an ML model of a learned potential gives amorphous Ta55Si23Al22 oxide a density ρ of 5.0 g cm⁻³.
ML-DFT (r2SCAN) predicts that a crystalline Ta<sub>3</sub>HfC<sub>4</sub> electrode on a-Al<sub>2</sub>O<sub>3</sub> (remark: a learned potential made the glass) has an unrelaxed work of adhesion of 1.4 J/m².
ML-r2SCAN+rVV10 predicts that hexagonal Mo<sub>2</sub>GaC(0001) on a cubic GaAs(110) substrate (remark: this method failed a lab check) has a work of separation (WoS) of 3.1 J/m².
ML-r2SCAN+U predicts that SrCu<sub>2</sub>B<sub>2</sub>MoO<sub>10</sub> (R-3, No. 148) has a shear modulus G of 59 GPa.